# Properties predicted by machine learning

Within ML-DFT-r2SCAN, Nb2AgOs3 in Cmmm, No. 65 is found to have a formation energy of 0.0 eV/atom. Within ML-DFT-r2SCAN, the (201) facet of Mg2N3 in Pnma, No. 62 is found to have a surface energy of 0.8 J/m2. Within ML-r2SCAN with HSE06 band edges, Hf on Sn's site in Mg2SnS4 in Pnma (in the growth that favours it most) (remark: further charges may be stable) is found to have a formation energy with Fermi level in mid gap of 0.9 eV. Within ML-r2SCAN+rVV10, melt-quenched amorphous MoSbS (atomic ratio Mo:Sb:S = 8:61:31) (remark: a learned potential made the glass) is found to have a formation energy of -0.1 eV/atom.